Estimates for ideal, clean interfaces

At the estimated r²SCAN+rVV10 level, Ru(10-10) [P63/mmc] with a MoN(10-10) [P63mc] overlayer shows a work of separation W_sep of 4.5 J m⁻².